MgAg2Sn (space group P4/mmm) by ML-r2SCAN -> bulk modulus under hydrostatic loading 73 GPa
BeZn4Te5 (space group P3m1, #156) by ML-r2SCAN+rVV10 and r2SCAN -> absolute value of the hydrostatic piezoelectric charge coefficient 0.46 pC/N
Al3VAsP3O16 (space group P63, #173) by ML-r2SCAN+U -> longitudinal sound velocity 7.93 km/s
Rb2CdSb2O6Cl2 (space group P3) by ML-r2SCAN shifted to the HSE06 gap -> absorption threshold for vertical transitions at α = 10 μm⁻¹ 5.06 eV